Estimated by a model fitted to DFT

Calculations on the C interstitial in charge state 0 in HfSiO4 (zircon-type) with estimated HSE06 yield a migration energy of 1.66 eV.
With surrogate HSE06, we obtain for the interstitial Mo atom in charge state +6 in θ-Al2O3 a migration barrier of 2.66 eV.
With ML-HSE06, we obtain for the +1 state of As in interstitial configuration in SiC (4H) a migration barrier of 2.45 eV.
With ML-estimated HSE06, we obtain for vacancy-assisted Ca on Ge sites (with V_Ge) in charge state -6 in GeO2 (rutile) a migration barrier of 2.5 eV.
With ML-predicted HSE06, we obtain for Br interstitial with charge 0 in C (diamond-cubic) a long-range migration barrier of 4.91 eV.
With surrogate r2SCAN, we obtain for the interstitial Ge atom with charge +2 in zinc-blende GaSb a migration barrier of 1.14 eV.
With ML-predicted HSE06, we obtain for interstitially diffusing Ca in the +2 charge state in LaAlO3 (R-3c) (rhombohedral) a migration barrier of 1.34 eV.
Calculations on Ru_int, q = 0 in wurtzite GaN with ML-r2SCAN yield a migration barrier of 1.3 eV.
With estimated r2SCAN, we obtain for diffusing Ru interstitials carrying total charge +1 in CdTe (F-43m) (zinc-blende) an activation energy for migration of 0.57 eV.
Calculations on Mo substituting Si and migrating via a Si vacancy in CoSi2 (Fm-3m) (fluorite-type) with surrogate r2SCAN yield a rate-limiting migration barrier of 2.17 eV.
With ML-HSE06, we obtain for vacancy-mediated phosphorus diffusion in SiO2 (P3221) (α-quartz, on O's site, paired with a vacancy of O, charge -1) a migration barrier of 5.03 eV.
Calculations on interstitial La diffusion in ZrO2 (P42/nmc) (tetragonal, charge +3) with ML-estimated r2SCAN yield a migration barrier of 2.39 eV.
With ML-estimated r2SCAN, we obtain for Ag_Si + V_Si complex in charge state +1 in Si (diamond-cubic) a migration barrier of 1.46 eV.
Calculations on Pt on interstitial sites in charge state 0 in SnO (P4/nmm) (tetragonal) with ML-r2SCAN yield a long-range migration barrier of 0.85 eV.
Calculations on the S interstitial with charge +2 in Y2O3 (bixbyite) with ML-predicted r2SCAN yield an energy barrier for diffusion (excluding formation) of 1.58 eV.
Calculations on mobile interstitial Se in the 0 charge state in β-Ga2O3 with ML-r2SCAN yield a rate-limiting migration barrier of 0.42 eV.